Rough figures, taken from calculations and perturbed at random

La2O3 (space group P-3m1), Al migration by the interstitial mechanism, hexagonal, charge +3 by approximate HSE06 (remark: The lowest form distorts the whole of the smaller supercell, so paths through it had only the larger one's lighter search; The lowest form's or the saddle's largest moves, in the smaller cell and then in HSE06, add up to over 0.8 Å, so HSE06's value is less sure) -> migration energy barrier Em parallel to the (0 0 1) plane 1.01 eV
SiC (space group P6₃mc), Ptᵢ migration, 4H, doubly positive by approximate HSE06 -> migration energy barrier Em parallel to the (0 0 1) plane 1.79 eV
Si₂N₂O (space group Cmc2₁), Gaᵢ migration, orthorhombic, singly positive by approximate HSE06 -> energy barrier for migration along [0 0 1] 0.33 eV
ZnO (space group P63mc), He migration by the interstitial mechanism, wurtzite, charge 0 by approximate r2SCAN -> energy barrier for migration along [0 0 1] 1.16 eV